Machine-learning estimates for possibly hypothetical materials.

With ML-r²SCAN, we obtain for the (110) surface plane of tetragonal Zn2SnGeSb4 [I-4] (from the bulk band edges) an electron affinity of 4.51 eV.